Surrogate-model predictions

Q: What does estimated r²SCAN+rVV10 give for Al₅C₃N(0001) grown on GaSb(111)A?
A: The ideal work of separation (W_sep) is 0.48 J m-2.

Task: estimate the estimated r²SCAN+rVV10 result for Fm-3m TaN(100) on Fddd TiGe2(111).
Answer: ideal work of separation (W_sep) 2.1 J m-2